# Surrogate-model predictions (not simulated directly)

compound	symmetry	theory	longitudinal sound speed [km/s]
Cs4OI2	I4/mmm	ML-DFT-r2SCAN	2.26